Calculated results with some random noise added

YF3 in Pnma, Pd migration by the interstitial mechanism, orthorhombic, charge +2, unpaired electrons: 2 / approximate HSE (remark: If the spin changes on the way, to 0 unpaired electrons, the barrier in HSE06 could be as low as 1.63 eV) / ΔE_m ([0 1 0] direction) 1.97 eV
BN in F-43m, Ti migration by the interstitial mechanism, zinc-blende, charge +2 / approximate r²SCAN / ΔE_m for 3D migration 1.37 eV
aluminium in No. 225, migration of the Ta(Al)–V(Al) pair, fcc / approximate r²SCAN / ΔE_m for 3D migration 2.14 eV
zinc telluride in No. 216, Ag(i) diffusion, zinc-blende, +1 charge state / approximate r²SCAN / ΔE_m for 3D migration 0.05 eV
aluminium nitride in No. 186, Zr(i) diffusion, wurtzite, +2 charge state / approximate r²SCAN / migration energy for two-dimensional diffusion in the (0 0 1) plane 2.38 eV
ordered Hf0.5Zr0.5O2 in No. 7, Co(i) diffusion, ordered ferroelectric, +3 charge state / approximate r²SCAN (remark: At the highest saddle the closed shell isn't the lowest electronic state; If the spin changes on the way, to 2 unpaired electrons, the barrier in r2SCAN in the smaller cell could be as low as 3.18 eV; If the spin changes on the way, to 4 unpaired electrons, the barrier in r2SCAN could be as low as 2.86 eV; If the spin changes on the way, to 4 unpaired electrons, the barrier in HSE06 could be as low as 2.88 eV) / ΔE_m ([1 0 0] direction) 3.24 eV
yttrium sesquioxide in No. 206, Sn(i) diffusion, bixbyite, neutral / approximate r²SCAN (remark: The lowest form's or the saddle's largest moves, in the smaller cell and then in HSE06, add up to over 0.8 Å, so HSE06's value is less sure) / ΔE_m for 3D migration 1.59 eV
Ge in Fd-3m, Na migration by the interstitial mechanism, diamond-cubic, charge +1 / approximate r²SCAN / ΔE_m for 3D migration 0.97 eV
gallium mononitride in No. 186, O(i) diffusion, wurtzite, neutral / approximate r²SCAN / migration energy for two-dimensional diffusion in the (0 0 1) plane 2.3 eV
zinc monoselenide in No. 216, Ga(i) diffusion, zinc-blende, +1 charge state / approximate r²SCAN / ΔE_m for 3D migration 0.43 eV
boron monoarsenide in No. 216, Cl(i) diffusion, zinc-blende, +1 charge state / approximate HSE / ΔE_m for 3D migration 1.61 eV